Formula, Space group, System, Method, Remark, Result
I4/mmm In(101) on Pnma Mg2SiO4(100), -, -, ML-r2SCAN+rVV10 with HSE06 band edges, this method failed a lab check, electron barrier 3.1 eV
junction between GaAs and HgMgS (Hg content 25%) on GaAs(001), -, -, ML-HSE06+SOC, this method failed a lab check, electron barrier from the first layer into the second -0.2 eV
junction between In₀.₄₃₇₅Al₀.₅₆₂₅As₀.₈₇₅P₀.₁₂₅ and In₀.₂₅Ga₀.₇₅As₀.₂₅P₀.₇₅ on InSb(110), -, -, ML-HSE06+SOC, this method failed a lab check, electron barrier from the first layer into the second -0.4 eV
NdS(100) (Fm3̄m)/ZrO₂(100) (Pca2₁) junction, -, -, ML-r2SCAN+rVV10, this method failed a lab check, work of separation 1.3 J/m²
Cd3In2Se6, R3, -, ML-r2SCAN+rVV10, -, shear modulus 14 GPa
Ra₄PbMo₅O₁₀F₂₀, "P1, triclinic", -, ML-r²SCAN, -, bulk modulus 37 GPa
GeV₃OS₄ (111) surface, "Pm, monoclinic", -, ML-r2SCAN+rVV10, -, work function 4.9 eV
Al12InGa3P16, C2/c, -, ML-r2SCAN+rVV10, -, bulk modulus 89 GPa
Mo3Ba on amorphous HfO2, -, -, ML-r²SCAN, a learned potential made the glass, unrelaxed work of separation 2.2 J/m²
LiCuMn5Te8, P-42m, -, ML-r²SCAN, -, shear modulus 6 GPa
InAlP2, I-42d, "Ge on In's site, in the growth that favours it most", ML-r2SCAN with HSE06 band edges, further charges may be stable, formation energy with Fermi level in mid gap 0.4 eV
Mn₃VCu₆O₁₃ (101̄) surface, "P2/c, monoclinic", -, ML-r²SCAN, -, surface energy 0.8 J/m²
NaDySe₂, "R3̄m, rhombohedral", -, ML-r²SCAN, -, static dielectric constant 13
LiSi₂N₃, "Cmc2₁, orthorhombic", point defect Al_Si, ML-r2SCAN with HSE06 band edges, further charges may be stable, transition level above valence band (0/-1) 1.1 eV
MgHfSiO₅, "P2/c, monoclinic", -, ML-r²SCAN, -, static dielectric constant 12
SbMgNbO₅, "P2₁/c, monoclinic", point defect V_Sb, ML-HSE06, further charges may be stable, transition level above valence band (0/-1) 1.4 eV